Values estimated by a neural network for materials that may not exist (not calculations)

compound & symmetry & case & functional & remark & result \\
\hline
ordered Sr$_{0.5}$Ca$_{0.5}$TaNbO$_6$ & P$\bar{1}$ & - & ML-r²SCAN0 & - & formation energy -3.24 eV per atom \\
Cs2Rb6AuSb6Sc5 & R-3 & - & ML-r²SCAN+rVV10 & - & estimated band gap 0.55 eV \\
Al9 H6 Li3 O24 Pb4 & P2$_1$/m & - & ML-r2SCAN & - & mean electron effective mass 1.10 electron masses \\
Se$_{59}$Ge$_{41}$ glass & - & - & ML-r²SCAN+D3 & a learned potential made the glass & estimated gap without tail states 1.62 eV \\
LaBiOS2 & P4/nmm & - & ML-r2SCAN & - & formation energy -1.95 eV per atom \\
Nd3 P1 S3 & I4$_1$32 & neutral sulfur vacancy, in the sulfur-rich limit & ML-r2SCAN & - & formation energy 4.20 eV \\
ScCu$_2$Ga deposited on BP(001) & - & - & ML-r2SCAN & - & interface energy 0.61 J/m² \\
ZnSe/In$_{0.75}$Al$_{0.25}$As$_{0.25}$P$_{0.75}$ heterostructure (substrate: AlSb(001)) & - & - & ML-HSE06+SOC & this method failed a lab check & hole barrier from the first layer into the second -0.29 eV \\
wurtzite-derived BeCN$_2$ & - & migration of the beryllium vacancy, ion charge: 2, path: the easiest & ML-HSE06 on a learned potential's paths & - & migration barrier 2.00 eV \\
ordered Cs$_{0.2}$Rb$_{0.8}$Au & P4/mmm & - & ML-r2SCAN & - & mean electron effective mass 0.265 electron masses \\
ordered SrIr$_2$Sb$_{0.5}$As$_{1.5}$ & P$\bar{4}$m2 & - & ML-r2SCAN & - & bulk modulus 136 GPa \\
CdInPSe & R3m & Zr on In's site & ML-r²SCAN+rVV10 with HSE06 band edges & further charges may be stable & transition level above valence band (+1/0) 1.35 eV \\
Si$_{42}$Se$_{34}$Ge$_{24}$ glass & - & - & ML-r²SCAN+rVV10 & a learned potential made the glass & density 3.81 g/cm³ \\
Au2 Nb1 Pd9 & P2/m & - & ML-r2SCAN & - & formation energy -0.21 eV per atom \\
Nd1 O6 Rb3 Sb2 & P$\bar{3}$m1 & - & ML-r²SCAN+rVV10 & - & shear modulus 26.1 GPa \\
P-6m2 InSe(0001) on Pnma BeAl2O4(100) & - & - & ML-r²SCAN+rVV10 with HSE06 band edges & - & valence offset (film less substrate) 1.09 eV \\
BaAlO2(O2) & P-1 & - & ML-r²SCAN and HSE06 & - & static dielectric constant 9.1 \\
In3 O6 Sc1 & R$\bar{3}$ & (10$\bar{1}$1) slab, from the bulk band edges & ML-r2SCAN & - & ionization potential 6.68 eV \\
Hf1 Si1 Ta1 & Fddd & (101) slab & ML-r2SCAN & - & work function 3.85 eV \\
Zr(0001) on Li2O(111) (antifluorite structure) & - & - & ML-r²SCAN+rVV10 with HSE06 band edges & - & electron barrier 3.88 eV \\
Au9 Ba1 Ru2 & P$\bar{6}$m2 & - & ML-r2SCAN & - & plasma frequency 3.17 eV \\
La3 Pb3 Y2 & P6$_3$/mcm & (11$\bar{2}$0) slab & an ML model of the study of adsorption in HSE06+D4 (starting from r²SCAN+rVV10's structures) & - & adsorption energy of S by HSE06+D4 -3.73 eV \\
V3Ge on ZnO(0001) & - & - & ML-r2SCAN & - & interface energy -0.92 J/m² \\
Mn3 Ti2 Zr3 & R3m & - & ML-r2SCAN & - & plasma frequency 2.53 eV \\
C$_{11}$H$_{16}$ClN$_5$O$_2$ & Cc & - & ML-r²SCAN+rVV10 & - & formation energy -0.20 eV per atom \\
Ba3 In1 S6 Y1 & R$\bar{3}$c & - & ML-r²SCAN+rVV10 & - & estimated band gap 2.79 eV \\
C16H28N6O16U2 & P-1 & - & ML-r²SCAN and r²SCAN+rVV10 & - & electronic permittivity 2.86 \\
Se$_{60}$As$_{21}$Te$_{19}$ glass & - & - & ML-r²SCAN+rVV10 & a learned potential made the glass & Young's modulus 15.0 GPa \\
Co$_{76}$B$_{12}$Si$_8$Bi$_4$ glass & - & - & ML-r2SCAN & a learned potential made the glass; the modulus is about 15% above a fully relaxed glass's & Young's modulus 150 GPa \\
β-(Al$_x$In$_{1-x}$)$_2$O$_3$ (x = 0.75)/β-(In$_x$Ga$_{1-x}$)$_2$O$_3$ (x = 0.125) heterostructure (substrate: β-Al$_{1.5}$Ga$_{0.5}$O$_3$(010)) & - & - & an ML model of a dielectric-dependent hybrid+SOC & this method failed a lab check & hole barrier from the first layer into the second -0.18 eV \\
In$_2$O$_3$-ZnO-SiO$_2$ glass (molar ratio 47.1:41.2:11.8) & - & - & ML-r²SCAN+rVV10 & a learned potential made the glass & formation energy -1.84 eV/atom \\
Cu2 Fe2 H1 & Cmce & (010) slab & ML-r2SCAN & - & surface energy 1.54 J/m² \\